ML estimates for materials that may not exist.

Compound, Method, Hole barrier from Mg2Si into Si [eV]
Si(100) (Fd-3m) covered by Mg2Si(111) (Fm-3m), ML-r2SCAN+rVV10 with HSE06 band edges, 0.08